Estimates, from a fitted model

# ML-estimated refractive index; ML-estimated Debye θ [kelvins]; ML-estimated average atomic volume [Å³]
CrCO3, 2.0 650 9.4
KAg(CP)2, 2.0 190 26
ZnRe1.9Mn0.1O8 (P-3m1, trigonal), 1.9 240 16.2
SmGd7O12, 2.0 380 15.6
Cs2Zn2(SO4)3, 1.6 270 16.1
K2Rb2Cd2S3O13, 1.6 330 14.8
Ba5Re3ClO15, 1.9 240 17.0
Dy3Al5O12, 1.8 640 10.8